crystalline LaTa on an a-Al2O3 substrate, with 4.5 O/nm² at the interface | ML-r2SCAN meta-GGA (remark: a learned potential made the glass) | unrelaxed work of separation: 2.85 J/m²
Pnma antimony trisulfide (100) on a P42/nmc zirconia (100) substrate | ML-r2SCAN+rVV10 with HSE06 band edges | valence offset (film less substrate): 2.06 eV
FePO4 in Cmcm, (001) surface, from the bulk band edges | ML-r2SCAN+U | ionization energy: 6.90 eV
Y3Mg2GePd2Pt in P1, No. 1 | ML-r2SCAN meta-GGA | plasma frequency: 2.98 eV